Estimates, from a fitted model

The ML-estimated dielectric constant of Ge₀.₈₅Si₀.₁₅O₂, for what it's worth, is 6.1.